| Formula | Method | Remark | Reversible work per unit area to separate the interface into two free surfaces [J/m2] |
|---|---|---|---|
| Al3Sc(111) on Mg2SiO4(100) (olivine structure) | ML-r2SCAN+rVV10 | this method failed a lab check | 0.9 |
| tantalum hemicarbide (0001) covered by chromium(110) | ML-r2SCAN+rVV10 | this method failed a lab check | 5.1 |
| Sr-terminated strontium molybdate(IV) (001) covered by nickel monoaluminide (110) | ML-r2SCAN+rVV10 | this method failed a lab check | 1.3 |
| rutile-structured germanium dioxide (100) covered by silver(111) | ML-r2SCAN+rVV10 | this method failed a lab check | 0.6 |